According to ML-HSE06 + spin-orbit coupling, the Al₀.₈₁₂₅Ga₀.₁₈₇₅As₀.₁₂₅P₀.₈₇₅/AlAsP (P content 81.25%) heterojunction, pseudomorphic on GaP(001) (remark: this method failed a lab check) has a hole barrier from the first layer into the second of 0.05 eV.

At the ML-HSE06 + spin-orbit coupling level, GaAs/In0.3125Al0.6875P on Al0.6875Ga0.3125As(001) (remark: this method failed a lab check) shows a hole barrier from the first layer into the second of 0.80 eV.

According to ML-HSE06 + spin-orbit coupling, Ge/Si0.3125Ge0.65625Sn0.03125 on GaAs(001) (remark: this method failed a lab check) has a hole barrier from the first layer into the second of 0.20 eV.

According to ML-HSE06 + spin-orbit coupling, the GaAs/AlAsSb (Sb content 75%) heterojunction, pseudomorphic on In₀.₆₂₅Al₀.₃₇₅As(001) (remark: this method failed a lab check) has a hole barrier from the first layer into the second of 0.03 eV.

At the ML-HSE06 + spin-orbit coupling level, the ZnCdSe (Zn content 18.75%)/Al₀.₁₂₅Ga₀.₈₇₅As₀.₃₇₅Sb₀.₆₂₅ heterojunction, pseudomorphic on Zn₀.₁₂₅Cd₀.₈₇₅Se(001) (remark: this method failed a lab check) shows a hole barrier from the first layer into the second of -1.28 eV.

According to ML-HSE06 + spin-orbit coupling, the InGaAs (In content 12.5%)/AlGaAs (Al content 93.75%) heterojunction, pseudomorphic on GaAs(001) (remark: this method failed a lab check) has a hole barrier from the first layer into the second of 0.60 eV.

At the ML-HSE06 + spin-orbit coupling level, Al0.75Ga0.25As0.5625Sb0.4375/Zn0.0625Cd0.9375S0.9375Se0.0625 on Al0.5Ga0.5Sb(001) (remark: this method failed a lab check) shows a hole barrier from the first layer into the second of 1.32 eV.

At the ML-HSE06 + spin-orbit coupling level, the AlP/AlAsP (P content 12.5%) heterojunction, pseudomorphic on AlP(001) (remark: this method failed a lab check) shows a hole barrier from the first layer into the second of -0.65 eV.

According to ML-HSE06 + spin-orbit coupling, the AlGaAs (Al content 93.75%)/AlAsSb (Sb content 93.75%) heterojunction, pseudomorphic on ZnTe(001) (remark: this method failed a lab check) has a hole barrier from the first layer into the second of -0.49 eV.

According to ML-HSE06 + spin-orbit coupling, the InGaAs (In content 37.5%)/Cd₀.₉₃₇₅Mg₀.₀₆₂₅S₀.₃₁₂₅Se₀.₆₈₇₅ heterojunction, pseudomorphic on InP(001) (remark: this method failed a lab check) has a hole barrier from the first layer into the second of 0.97 eV.

According to ML-HSE06 + spin-orbit coupling, the AlN/In₀.₀₆₂₅Al₀.₈₁₂₅Ga₀.₁₂₅N heterojunction, pseudomorphic on Al₀.₃₁₂₅Ga₀.₆₈₇₅N(0001) (remark: this method failed a lab check) has a hole barrier from the first layer into the second of -0.06 eV.

According to ML-HSE06 + spin-orbit coupling, the ZnMgS (Zn content 6.25%)/SiGe (Ge content 75%) heterojunction, pseudomorphic on Si₀.₂₅Ge₀.₇₅(001) (remark: this method failed a lab check) has a hole barrier from the first layer into the second of -2.38 eV.

According to ML-HSE06 + spin-orbit coupling, the Hg₀.₅Zn₀.₃₁₂₅Mg₀.₁₈₇₅Se/InAlAs (In content 50%) heterojunction, pseudomorphic on AlSb(001) (remark: this method failed a lab check) has a hole barrier from the first layer into the second of -0.38 eV.

At the ML-HSE06 + spin-orbit coupling level, Mg0.125Zn0.875O/In0.25Al0.375Ga0.375N on ZnO(0001) (remark: this method failed a lab check) shows a hole barrier from the first layer into the second of -0.01 eV.

According to ML-HSE06 + spin-orbit coupling, Hg0.3125Zn0.6875S/Al0.3125Ga0.6875As on AlAs0.875Sb0.125(001) (remark: this method failed a lab check) has a hole barrier from the first layer into the second of -0.90 eV.

At the ML-HSE06 + spin-orbit coupling level, In0.125Al0.875As0.375P0.625/In0.25Al0.75As on In0.05Ga0.95As(001) (remark: this method failed a lab check) shows a hole barrier from the first layer into the second of -0.37 eV.

At the ML-HSE06 + spin-orbit coupling level, the In₀.₂₅Al₀.₆₂₅Ga₀.₁₂₅As/In₀.₅Al₀.₅As₀.₇₅Sb₀.₂₅ heterojunction, pseudomorphic on GaAs(001) (remark: this method failed a lab check) shows a hole barrier from the first layer into the second of -0.57 eV.

At the ML-HSE06 + spin-orbit coupling level, AlAs0.625P0.375/Al0.6875Ga0.3125As on In0.3125Ga0.6875As(110) (remark: this method failed a lab check) shows a hole barrier from the first layer into the second of -0.28 eV.

At the ML-HSE06 + spin-orbit coupling level, GaSb/Hg0.6875Cd0.3125Se on GaSb(001) (remark: this method failed a lab check) shows a hole barrier from the first layer into the second of 0.78 eV.

At the ML-HSE06 + spin-orbit coupling level, the GaSb/In₀.₆₈₇₅Ga₀.₃₁₂₅As₀.₁₂₅Sb₀.₈₇₅ heterojunction, pseudomorphic on InAs₀.₆₂₅Sb₀.₃₇₅(001) (remark: this method failed a lab check) shows a hole barrier from the first layer into the second of 0.06 eV.

According to ML-HSE06 + spin-orbit coupling, the GaAs/Al₀.₅₆₂₅Ga₀.₄₃₇₅As₀.₄₃₇₅Sb₀.₅₆₂₅ heterojunction, pseudomorphic on In₀.₃₇₅Ga₀.₆₂₅As(001) (remark: this method failed a lab check) has a hole barrier from the first layer into the second of -0.18 eV.

At the ML-HSE06 + spin-orbit coupling level, the InGaN (In content 12.5%)/InGaN (In content 18.75%) heterojunction, pseudomorphic on AlN(0001) (remark: this method failed a lab check) shows a hole barrier from the first layer into the second of -0.09 eV.

At the ML-HSE06 + spin-orbit coupling level, the In₀.₅₆₂₅Al₀.₄₃₇₅As₀.₇₅Sb₀.₂₅/In₀.₁₈₇₅Al₀.₈₁₂₅As₀.₁₂₅Sb₀.₈₇₅ heterojunction, pseudomorphic on GaSb(110) (remark: this method failed a lab check) shows a hole barrier from the first layer into the second of -0.23 eV.

At the ML-HSE06 + spin-orbit coupling level, the ZnCdSe (Zn content 68.75%)/In₀.₃₁₂₅Ga₀.₆₈₇₅As₀.₆₈₇₅P₀.₃₁₂₅ heterojunction, pseudomorphic on Ge(110) (remark: this method failed a lab check) shows a hole barrier from the first layer into the second of -0.74 eV.